ML estimates for materials that may not exist:

compound, functional, remark, predicted Tauc bandgap Eg [eV]
melt-quenched amorphous Zr0.51Ta0.49O2.245, ML-r²SCAN with HSE06's shift, a learned potential made the glass; this method failed a lab check, 4.79
amorphous Sn48Zn33W19 oxide, ML-r²SCAN with HSE06's shift, a learned potential made the glass; this method failed a lab check, 3.31
amorphous Ba65Hf35 oxide, ML-r²SCAN with HSE06's shift, a learned potential made the glass; this method failed a lab check, 4.65
amorphous La37Si36Mo27 oxide, ML-r²SCAN with HSE06's shift, a learned potential made the glass; this method failed a lab check, 4.32
amorphous As15Ag12Se73, ML-r²SCAN with HSE06's shift, a learned potential made the glass; this method failed a lab check, 1.01
melt-quenched amorphous In0.73Ge0.16Se0.11, ML-r²SCAN with HSE06's shift, a learned potential made the glass; this method failed a lab check, 0.43
melt-quenched amorphous Si0.36Mg0.34P0.3O1.81, ML-r²SCAN with HSE06's shift, a learned potential made the glass; this method failed a lab check, 6.85
"melt-quenched amorphous SiNbOxNy (Si:Nb = 70:30, O:N = 45:55)", ML-r²SCAN with HSE06's shift, a learned potential made the glass; this method failed a lab check, 3.29